Fm-3m Al(110) on P21/c As2Se3(010), fit 2 was studied in ML-r2SCAN+rVV10 (remark: this method failed a lab check), where its work of separation equals 0.70 J/m².
P63/mmc Ti2AlC(0001) on P-3m1 CaZn2As2(0001) was studied in ML-r2SCAN+rVV10 (remark: this method failed a lab check), where its work of separation equals 2.75 J/m².
Within ML-r2SCAN+rVV10, Pt(110) on Bi2Te3(0001) (remark: this method failed a lab check) is found to have a work of separation of 2.07 J/m².
Within ML-r2SCAN+rVV10, R-3m RbLaSe2(10-11) on F-43m BeS(110) (remark: this method failed a lab check) is found to have a work of separation of 0.26 J/m².
Within ML-r2SCAN+rVV10, P63mc AlN(10-10) on Pnma GdScO3(100) (remark: this method failed a lab check) is found to have a work of separation of 2.50 J/m².
Within ML-r2SCAN+rVV10, Fe(100) on PbS(110) (remark: this method failed a lab check) is found to have a work of separation of 1.72 J/m².
Fm-3m SrF2(111) on C2/m BiSe2(100) was studied in ML-r2SCAN+rVV10 (remark: this method failed a lab check), where its work of separation equals 0.38 J/m².
Within ML-r2SCAN+rVV10, Au(110) on Rb2Te(110) (remark: this method failed a lab check) is found to have a work of separation of 0.97 J/m².
Within ML-r2SCAN+rVV10, La4Ti3O12(10-14) on Se(10-10) (remark: this method failed a lab check) is found to have a work of separation of 0.51 J/m².
Within ML-r2SCAN+rVV10, I41/amd HfSiO4(100) on Fm-3m TiN(100) (remark: this method failed a lab check) is found to have a work of separation of 1.17 J/m².
P3221 SiO2(01-11) on P-31m Ta2N(10-10) was studied in ML-r2SCAN+rVV10 (remark: this method failed a lab check), where its work of separation equals 2.95 J/m².
IrSi(101) on WC(11-20), lattice match 2 was studied in ML-r2SCAN+rVV10 (remark: this method failed a lab check), where its work of separation equals 4.18 J/m².
Ni3P(101) on Au(111) was studied in ML-r2SCAN+rVV10 (remark: this method failed a lab check), where its work of separation equals 2.61 J/m².
Pm-3m Ba3SnO(110) on P-3m1 MgCl2(0001) was studied in ML-r2SCAN+rVV10 (remark: this method failed a lab check), where its work of separation equals 0.21 J/m².
Ti5Si4(101) on CsAu(110), lattice match 3 was studied in ML-r2SCAN+rVV10 (remark: this method failed a lab check), where its work of separation equals 1.34 J/m².
Within ML-r2SCAN+rVV10, Ge(100) on SiTe2(01-11) (remark: this method failed a lab check) is found to have a work of separation of 1.08 J/m².